Cl2PtTe(001) slab [P-1]
functional: ML-r²SCAN+rVV10
surface energy σ: 0.1 J m-2

In2Sc2SiTcY2 [Pmm2]
functional: ML-r²SCAN
E_f: -0.6 eV/atom

C2Nb2Ta(112) slab [C2/c]
functional: ML-r²SCAN
surface energy σ: 2.3 J m-2

C15 Ni2Y(111) slab
functional: ML-r²SCAN
work function φ: 3.0 eV

AlAs14Ba3Sb [P63]
functional: ML-HSE06, on the structure from r²SCAN+rVV10
ε_∞ (HSE06): 10

Al2Cu2S3Se [C2], Cr dopant on a Cu site
functional: ML-r²SCAN with HSE06 band edges
remark: further charges may be stable
acceptor level (-/0) above E_v: 2.6 eV

Rh (111) deposited on C54-structured TiSi2 (010)
functional: ML-r²SCAN+rVV10
remark: this method failed a lab check
interface separation energy: 4.8 J m-2

Ba2OTe (001)/Sr4As2O (001) interface
functional: ML-r²SCAN+rVV10 with HSE06 band edges
valence-band edge of Ba2OTe above that of Sr4As2O: -0.8 eV

Cr3Rh/HfO2, with 7 interfacial O atoms per nm²
functional: ML-r²SCAN
remark: a learned potential made the glass
rigid work of separation: 2.6 J m-2

crystalline AlN/ZrO2, with 2 interfacial O atoms per nm²
functional: ML-r²SCAN
remark: a learned potential made the glass; this method failed a lab check
Φ_m,eff: 3.8 eV

amorphous Zr79Lu11Ta10 oxide
functional: ML-r²SCAN+rVV10
remark: a learned potential made the glass
density: 6.2 g/cm^3

I6NbRb2Sb(110) slab [Fm-3m]
functional: ML-r²SCAN
ionization potential (IP): 4.9 eV

GeSi5Ti3(010) slab [Cmcm]
functional: ML-PBEsol
work function φ: 4.3 eV

CoF6Sb [R-3]
functional: ML-r²SCAN+U and HSE06
total (electronic + ionic) dielectric constant: 8

leiteite (zinc metaarsenite), N dopant on an O site
functional: ML-r²SCAN+rVV10 with HSE06 band edges
remark: further charges may be stable
donor level (0/+) above E_v: 0.3 eV

4H-SiC–SiTiO4 interface
functional: ML-r²SCAN with hybrid band edges
remark: a learned potential made the glass; this method failed a lab check
conduction band offset (SiTiO4 relative to 4H-SiC): 0.6 eV